# Machine-learning estimates for possibly hypothetical materials (not calculations)

barium zirconium selenide (Ba₂ZrSe₄) in Pbam by ML-r2SCAN+rVV10 shifted to the HSE06 gap → birefringence at long wavelengths 0.152